Estimates from a network trained on simulations for possibly hypothetical materials (not first-principles results)

| Crystal | Space group | Case | Method | Surface formation energy [J/m^2] |
|---|---|---|---|---|
| CaO<sub>6</sub>TeZr | P-31c, no. 163 | (10-12) slab | ML-r2SCAN | 0.95 |
| La<sub>7</sub>Na<sub>2</sub> | P-3m1, no. 164 | (0001) slab | ML-r2SCAN | 0.45 |
| Na3Sr2Bi | R-3m | (02-21) surface | ML-r2SCAN+rVV10 | 0.35 |
| Ga<sub>4</sub>O<sub>7</sub>Ra | P6<sub>3</sub>/m, no. 176 | (10-11) slab | ML-r2SCAN | 1.22 |